Machine-learning estimates, not calculations

estimated r²SCAN predicts that vacancy-assisted diffusion of substitutional Co on Si sites in 3C-SiC in #216 (2+ charge state) has a migration barrier of 5.35 eV.